Surrogate-model predictions

1. Pm-3n Mo3Ga(110) on top of Fm-3m sodium chloride (110): ML-r²SCAN+rVV10 (remark: this method failed a lab check: work of separation) W_sep 0.97 J/m2
2. I4/mmm titanium hydride (112) on top of P6/mmm hafnium diboride (10-11): ML-r²SCAN+rVV10 W_sep 3.41 J/m2
3. P6/mmm ThNi2(10-10) on Cmc21 K2S3(110): ML-r²SCAN+rVV10 (remark: this method failed a lab check: work of separation) W_sep 1.7 J/m2
4. P6/mmm hafnium diboride (10-11) on top of Cmc2_1 disilicon dinitride oxide (010): ML-r²SCAN+rVV10 (remark: this method failed a lab check: work of separation) W_sep 2.4 J/m2